Estimated by a model fitted to DFT

film of rock-salt HgPo(110) on cubic TiIr<sub>3</sub>(100) by ML-predicted r2SCAN+rVV10 => work of separation 2.96 J/m²
R-3m RbNdSe2(10-14) on F-43m CuI(110) by ML-predicted r2SCAN+rVV10 => work of separation 0.4 J/m²